Formula, Space group, Case, Theory, Remark, Result
GaInZnO₄, Cmcm, Mn_In, ML-HSE06 hybrid DFT, further charges may be stable, (0/-1) thermodynamic transition level above the valence band edge 1.84 eV
amorphous As87Al13 oxide, -, -, ML-r2SCAN meta-GGA, a learned potential made the glass, formation energy per atom -1.97 eV per atom
LiH₃F₂O₆, P2₁/c, -, ML-r2SCAN meta-GGA, -, estimated band-gap energy 3.84 eV
Sn₄Ba₄Li₂Cs₂Po₃Te₉, Pmm2, -, ML-DFT (PBEsol), -, bulk modulus B 25.3 GPa